Surrogate-model predictions

* I41/amd WB(001) on I-4 ZnIn2Te4(100): ML-r2SCAN+rVV10 (remark: this method failed a lab check: work of separation) separation work 1.14 J m⁻²
* Os(0001) deposited on NiSi$_{2}$(110): ML-r2SCAN+rVV10 (remark: this method has passed no lab check, and failed one on pairs that react) ideal work of separation (W$_{sep}$) 4.23 J m⁻²
* cubic NbC(100) deposited on hexagonal NiSb(10$\bar{1}$0): ML-r2SCAN+rVV10 separation work 0.94 J m⁻²
* Pnma Pt2Ge3(100) on I41/amd ThSiO4(110): ML-r2SCAN+rVV10 (remark: this method failed a lab check: work of separation) separation work 0.96 J m⁻²
* trigonal TiSe$_{2}$(0001) deposited on orthorhombic Rb$_{2}$ZnCl$_{4}$(001): ML-r2SCAN+rVV10 (remark: this method failed a lab check: work of separation) separation work 0.21 J m⁻²
* bcc Li(110) deposited on fluorite-type NiSi$_{2}$(111): ML-r2SCAN+rVV10 separation work 2.23 J m⁻²
* cubic CoAl(111) deposited on hexagonal WC(10$\bar{1}$1): ML-r2SCAN+rVV10 separation work 4.83 J m⁻²
* orthorhombic perovskite NaMgF$_{3}$(001) deposited on cubic ErNiSb(110): ML-r2SCAN+rVV10 separation work 0.82 J m⁻²
* Pb(111) deposited on Ta-terminated tungsten carbide-type TaN(10$\bar{1}$2): ML-r2SCAN+rVV10 (remark: this method has passed no lab check, and failed one on pairs that react) ideal work of separation (W$_{sep}$) 2.49 J m⁻²
* orthorhombic Bi$_{2}$S$_{3}$(100) deposited on cubic RbCl(110): ML-r2SCAN+rVV10 separation work 0.25 J m⁻²
* orthorhombic ScSi(010) deposited on trigonal CaO$_{2}$H$_{2}$(0001): ML-r2SCAN+rVV10 (remark: this method failed a lab check: work of separation) separation work 0.77 J m⁻²
* hexagonal Cd(10$\bar{1}$0) deposited on cubic ErSb(100): ML-r2SCAN+rVV10 separation work 0.94 J m⁻²
* Ta(110) deposited on MoC(10$\bar{1}$0): ML-r2SCAN+rVV10 (remark: this method has passed no lab check, and failed one on pairs that react) ideal work of separation (W$_{sep}$) 6.34 J m⁻²
* cubic OsSi(100) deposited on trigonal Sm$_{2}$O$_{2}$S(0001): ML-r2SCAN+rVV10 separation work 1.97 J m⁻²
* Fm-3m Pd(111) on I4/mcm Co2B(101): ML-r2SCAN+rVV10 separation work 4.4 J m⁻²
* rhombohedral PdCoO$_{2}$(0001) deposited on cubic RbH(110): ML-r2SCAN+rVV10 (remark: this method failed a lab check: work of separation) separation work 1.72 J m⁻²
* rhombohedral Ba$_{3}$As$_{2}$O$_{8}$(0001) deposited on cubic CsF(100): ML-r2SCAN+rVV10 separation work 0.46 J m⁻²
* orthorhombic V$_{2}$B$_{3}$(111) deposited on hexagonal MnSb(10$\bar{1}$1): ML-r2SCAN+rVV10 separation work 2.67 J m⁻²
* face-centered cubic Ni(100) deposited on fcc Pb(100): ML-r2SCAN+rVV10 separation work 2.66 J m⁻²
* P21/c XeF4(10-2) on Pnma YScO3(100): ML-r2SCAN+rVV10 separation work 2.06 J m⁻²
* monoclinic CuAl(001) deposited on rhombohedral KPrS$_{2}$(10$\bar{1}$4): ML-r2SCAN+rVV10 (remark: this method failed a lab check: work of separation) separation work 1.05 J m⁻²
* P63/m Nb3S4(10-10) on I4/mcm W5Si3(110): ML-r2SCAN+rVV10 separation work 2.02 J m⁻²
* rhombohedral RbLuS$_{2}$(0001) deposited on tetragonal LaOF(001): ML-r2SCAN+rVV10 separation work 0.23 J m⁻²
* Cd(0001) deposited on Al-terminated Ti$_{2}$AlC(0001): ML-r2SCAN+rVV10 (remark: this method has passed no lab check, and failed one on pairs that react) ideal work of separation (W$_{sep}$) 1.39 J m⁻²
* hexagonal AlB$_{2}$(0001) deposited on hexagonal NiAs(10$\bar{1}$1): ML-r2SCAN+rVV10 separation work 2.74 J m⁻²
* orthorhombic V$_{2}$C(110) deposited on tetragonal Ca$_{2}$ZnN$_{2}$(001): ML-r2SCAN+rVV10 (remark: this method failed a lab check: work of separation) separation work 2.45 J m⁻²
* cubic GaN(100) deposited on orthorhombic Te$_{2}$SO$_{7}$(010): ML-r2SCAN+rVV10 separation work 0.71 J m⁻²
* monoclinic ZnSiO$_{3}$(110) deposited on cubic Si(110): ML-r2SCAN+rVV10 separation work 1.54 J m⁻²
* B2 TiRe(100) deposited on orthorhombic CaAg(010): ML-r2SCAN+rVV10 separation work 2.74 J m⁻²
* hexagonal Ho(10$\bar{1}$0) deposited on CsCl-type NdCd(111): ML-r2SCAN+rVV10 separation work 2.31 J m⁻²
* orthorhombic Cu$_{2}$SnTe$_{3}$(010) deposited on orthorhombic LaOS(201): ML-r2SCAN+rVV10 (remark: this method failed a lab check: work of separation) separation work 0.46 J m⁻²
* hexagonal MoTe$_{2}$(0001) deposited on trigonal BiPO$_{4}$(10$\bar{1}$0): ML-r2SCAN+rVV10 separation work 0.13 J m⁻²